Estimates, from a fitted model

Columns: ML-estimated enthalpy of formation from the elements [eV/atom]; ML-estimated bulk modulus [gigapascals]
Fe₆WO₁₂ -1.79 199
Co₂CrSe -0.22 154
YSi₂Pt -1.00 140
Rb(CuO)₂ -1.05 48.5
YAl₄B -0.36 93
AlSCl -1.59 18.6
CoF -1.59 105
YbCsF₄ -3.87 41.8
PBrO -1.07 11.0
YHfN2 -2.00 208
P2₁/c AuI₃O₉ -0.24 28.3
Rb2PdCl4 -1.65 13.6
I2O3 -0.36 29.0
Ho2Sn2S7 -1.35 71
LuBr₃O₆ -0.92 34.0
AuSi -0.05 113